Machine-learning estimates, not calculations

We ran ML-estimated HSE06 on chlorine at a carbon site next to tin at a carbon site in diamond and found that its defect-pair binding energy for Cl_C(+1) + Sn_C(0) → Cl_C–Sn_C(+1) is 0.87 eV.
When the N_As-P_Ga complex in zinc-blende GaAs is calculated with ML-predicted HSE06, the binding energy (Fermi level at the conduction band's bottom) is 0.82 eV.
We ran ML-HSE06 on a Li_Al substitution beside Li in place of one Al atom in alpha-Al2O3 and found that its fixed-charge binding energy for Li_Al(0) + Li_Al(0) → Li_Al–Li_Al(0) is 1.42 eV.
When a chlorine interstitial beside hafnium substituting for gallium in beta-Ga2O3 in C2/m is calculated with ML-estimated HSE06, the binding energy of the 0 complex is 0.93 eV.
When Fe on the Al sublattice and the Cl-on-N substitution on neighbouring sites in wurtzite AlN is calculated with ML-estimated HSE06, the binding energy (positive if they attract) (between neutral defects) is 2.94 eV.
We ran ML-estimated HSE06 on the first-neighbour pair formed by a single Na interstitial and one C atom in an interstitial position in monoclinic HfO2 and found that its binding energy of the -1 complex is 1 eV.
We ran surrogate HSE06 on S substituting for C in the first coordination shell of the S-on-Si substitution in 4H-SiC and found that its binding energy (positive if they attract) (S_C(+2) + S_Si(+2) → S_C–S_Si(+4)) is -2.18 eV.
When P on the O sublattice in the first coordination shell of a single Sr atom replacing In in bixbyite In2O3 is calculated with estimated HSE06, the binding energy (positive if they attract) (between neutral defects) is 2.1 eV.
We ran estimated HSE06 on C on Zr's site next to interstitial N in monoclinic ZrO2 in P21/c and found that its binding energy (Fermi level at mid-gap) is 1.97 eV.
When Be replacing a Si atom next to Cu substituting for Si in α-quartz SiO2 is calculated with surrogate HSE06, the binding energy, neutral complex from neutral partners is 1.94 eV.
We ran ML-HSE06 on B at a Si site paired with Ga replacing a N atom in β-Si3N4 and found that its complex binding energy, B_Si(-1) + Ga_N(-1) → B_Si–Ga_N(-2) is 0.02 eV.
When a complex of substitutional B on the Zn sublattice and interstitial Na in crystalline InGaZnO4, with Ga and Zn ordered in rows is calculated with surrogate HSE06, the binding energy of the +2 complex is -0.03 eV.
We ran ML-predicted HSE06 on the Si-on-Zn substitution with one Fe atom in an interstitial position as its nearest neighbour in wurtzite ZnO and found that its fixed-charge binding energy (q = +3) is -1.07 eV.
We ran surrogate HSE06 on the first-neighbour pair formed by a single C atom replacing O and substitutional Sr on the Hf site in Hf0.5Zr0.5O2 in hafnia's polar orthorhombic form, with Hf and Zr in alternate (001) planes and found that its binding energy of the pair in charge state +4 is 2.81 eV.
We ran ML-HSE06 on the nearest-neighbour pair of Bi occupying one Ge site and a vacant Si site in zinc-blende SiGe in F-43m (an ordered alloy) and found that its binding energy of the -1 complex is 1.65 eV.